Surrogate-model predictions

We ran ML-estimated r2SCAN+rVV10 on bcc V(100) on top of hexagonal YCuO<sub>2</sub>(11-20) (remark: this method failed a lab check: work of separation) and found that its ideal work of separation (W<sub>sep</sub>) is 2.19 J m-2.

When cubic LaMg(100) on top of hexagonal LaZn<sub>5</sub>(10-10) is calculated with ML-estimated r2SCAN+rVV10, the ideal work of separation (W<sub>sep</sub>) is 2.32 J m-2.

We ran ML-estimated r2SCAN+rVV10 on orthorhombic perovskite NaMgF<sub>3</sub>(001) on top of cubic BaF<sub>2</sub>(110) and found that its ideal work of separation (W<sub>sep</sub>) is 0.52 J m-2.

When trigonal GeO<sub>2</sub>(01-11) on top of orthorhombic Cd<sub>2</sub>GeAs<sub>4</sub>(001) is calculated with ML-estimated r2SCAN+rVV10, the ideal work of separation (W<sub>sep</sub>) is 1.48 J m-2.

When cubic YP(100) on top of cubic Na<sub>2</sub>S(111) is calculated with ML-estimated r2SCAN+rVV10 (remark: this method failed a lab check: work of separation), the ideal work of separation (W<sub>sep</sub>) is 0.45 J m-2.

We ran ML-estimated r2SCAN+rVV10 on P-421c Pd4S(110) on P4/mbm Hf3Si2(100) and found that its ideal work of separation (W<sub>sep</sub>) is 5.46 J m-2.

We ran ML-estimated r2SCAN+rVV10 on tetragonal CrO<sub>2</sub>(110) on top of orthorhombic PtO<sub>2</sub>(010) (remark: this method failed a lab check: work of separation) and found that its ideal work of separation (W<sub>sep</sub>) is 0.93 J m-2.

When hexagonal Hf<sub>2</sub>S(0001) on top of hexagonal Ru(0001) is calculated with ML-estimated r2SCAN+rVV10, the ideal work of separation (W<sub>sep</sub>) is 5.18 J m-2.

When delafossite PtCoO<sub>2</sub>(0001) on top of cubic PbS(111) is calculated with ML-estimated r2SCAN+rVV10 (remark: this method failed a lab check: work of separation), the ideal work of separation (W<sub>sep</sub>) is 1.84 J m-2.

When rhombohedral B<sub>6</sub>As(0001) on top of cuprite Cu<sub>2</sub>O(111) is calculated with ML-estimated r2SCAN+rVV10, the ideal work of separation (W<sub>sep</sub>) is 2.93 J m-2.

When monoclinic Ni<sub>3</sub>Sn<sub>4</sub>(100) on top of tetragonal Hf<sub>2</sub>Ge(101) is calculated with ML-estimated r2SCAN+rVV10, the ideal work of separation (W<sub>sep</sub>) is 3.27 J m-2.

We ran ML-estimated r2SCAN+rVV10 on tetragonal WSi<sub>2</sub>(001) on top of α-W(110) and found that its ideal work of separation (W<sub>sep</sub>) is 4.81 J m-2.

When cubic TmAu(110) on top of monoclinic InTaO<sub>4</sub>(010) is calculated with ML-estimated r2SCAN+rVV10 (remark: this method failed a lab check: work of separation), the ideal work of separation (W<sub>sep</sub>) is 2.41 J m-2.

We ran ML-estimated r2SCAN+rVV10 on I-42d CuGaTe2(110) on R-3m Bi2Se3(0001) and found that its ideal work of separation (W<sub>sep</sub>) is 0.2 J m-2.

We ran ML-estimated r2SCAN+rVV10 on orthorhombic V<sub>3</sub>B<sub>4</sub>(110) on top of tetragonal Co<sub>2</sub>B(101) and found that its ideal work of separation (W<sub>sep</sub>) is 4.3 J m-2.

We ran ML-estimated r2SCAN+rVV10 on cubic ScPdSb(110) on top of cubic CdSe(100) and found that its ideal work of separation (W<sub>sep</sub>) is 1.6 J m-2.

When tetragonal SnO(001) on top of orthorhombic Y<sub>3</sub>TaO<sub>7</sub>(010) is calculated with ML-estimated r2SCAN+rVV10, the ideal work of separation (W<sub>sep</sub>) is 0.56 J m-2.

We ran ML-estimated r2SCAN+rVV10 on rhombohedral LiPb(10-11) on top of B2 HoMg(100) and found that its ideal work of separation (W<sub>sep</sub>) is 1.97 J m-2.

We ran ML-estimated r2SCAN+rVV10 on cubic HfN(100) on top of orthorhombic InGaN<sub>2</sub>(010) [wurtzite (10-10)] (remark: this method failed a lab check: work of separation) and found that its ideal work of separation (W<sub>sep</sub>) is 2.55 J m-2.

We ran ML-estimated r2SCAN+rVV10 on F-43m InAs(110) on I-42d AgGaSe2(101) and found that its ideal work of separation (W<sub>sep</sub>) is 0.58 J m-2.

We ran ML-estimated r2SCAN+rVV10 on face-centered cubic Ag(100) on top of tetragonal CuInS<sub>2</sub>(103) (remark: this method failed a lab check: work of separation) and found that its ideal work of separation (W<sub>sep</sub>) is 1.32 J m-2.

We ran ML-estimated r2SCAN+rVV10 on NbSe₃(001) on a K₂PtCl₄(001) substrate (remark: this method failed a lab check: work of separation) and found that its ideal work of separation (W<sub>sep</sub>) is 0.2 J m-2.

We ran ML-estimated r2SCAN+rVV10 on orthorhombic Ru<sub>4</sub>Si<sub>3</sub>(001) on top of cubic ScSe(100) and found that its ideal work of separation (W<sub>sep</sub>) is 2.4 J m-2.

When I41/amd Sn(110) on I4/mmm MoSi2(001) is calculated with ML-estimated r2SCAN+rVV10, the ideal work of separation (W<sub>sep</sub>) is 1.58 J m-2.